{"compound": "C2H6P8O3Pb", "space_group": "P2_1/c", "method": "ML-r²SCAN+rVV10 shifted to the HSE06 gap", "Abbe number (νd)": 13.9}
{"compound": "C9H12N2O3", "space_group": "P-1", "method": "ML-r²SCAN+rVV10 shifted to the HSE06 gap", "Abbe number (νd)": 22.1}
{"compound": "Ag2 Be1 O4 Si1", "space_group": "Pc", "method": "ML-r²SCAN shifted to the HSE06 gap", "Abbe number (νd)": 29.8}
{"compound": "Co3 Mg3 O16 P4", "space_group": "P2_1/c", "method": "ML-r²SCAN+U shifted to the HSE06 gap", "Abbe number (νd)": 62.3}